Values estimated by a neural network for real and hypothetical materials (not simulated directly)

When Ca6N3I2Br [P-3m1] is calculated with ML-r²SCAN, the mean lattice thermal conductivity with one isotope of each element at 300 K by the Boltzmann equation in r2SCAN is 3.9 W/(m K).
When the (100) surface of YTiFe5Sn [P4/mmm] is calculated with ML-RPBE, the adsorption energy of OH by RPBE is -1.54 eV.
When the MgWO4(010) (P2/c)/CsPbF3(110) (Pm-3m) interface, lattice match 2 is calculated with ML-r2SCAN+rVV10 with HSE06 band edges, the valence offset (film less substrate) is -2.26 eV.
We ran ML-r2SCAN+rVV10 with HSE06 band edges on the SnO2(101) (rutile structure)–TiN(001) interface and found that its electron barrier is -0.41 eV.
We ran ML-r²SCAN on monoclinic Au2HfPd6 [C2/m, monoclinic] and found that its plasma frequency is 3.98 eV.
When PdHg(110) (P4/mmm) on a TaN(11-20) (P-62m) substrate is calculated with ML-r2SCAN+rVV10 (remark: this method failed a lab check), the work of separation is 1.37 J/m².
We ran ML-r2SCAN+rVV10 on amorphous Te37Se63 (remark: a learned potential made the glass) and found that its formation energy is 0.09 eV/atom.
We ran ML-r2SCAN+rVV10 on La4Mg4Ti3Sb5Pd3 [C2] and found that its bulk modulus is 77 GPa.
When tetragonal Ag3Mg5 [I4/mcm, tetragonal] is calculated with ML-r2SCAN+rVV10, the shear modulus is 27.0 GPa.
We ran ML-r2SCAN with HSE06 band edges on a Lu_i center in scheelite-type LuO4P (remark: further charges may be stable) and found that its transition level above valence band (+1/0) is 5.83 eV.
When Al0.3125Ga0.6875As0.5625P0.4375/In0.4375Al0.5625As on In0.75Al0.25P(001) is calculated with ML-HSE06 + spin-orbit coupling (remark: this method failed a lab check), the hole barrier from the first layer into the second is 0.08 eV.
We ran ML-HSE06 on tetragonal KOS2V2 [P4/mmm, tetragonal] and found that its estimated band gap is 0.00 eV.
We ran ML-r²SCAN on the (21-34) surface of Ho3YO6 [R-3] (remark: 4f levels left out) and found that its ionization energy is 4.62 eV.
We ran ML-r2SCAN+rVV10 on an Al(110) contact to monolayer BiOBr and found that its unrelaxed work of separation is 0.31 J/m².
When a Sn(101) contact to monolayer SnSe is calculated with ML-r2SCAN+rVV10 with HSE06 band edges (remark: this method failed a lab check), the electron barrier is 0.74 eV.
When DyIn3Se6 [Cmmm] is calculated with ML-HSE06 (remark: 4f levels left out), the estimated band gap is 0.81 eV.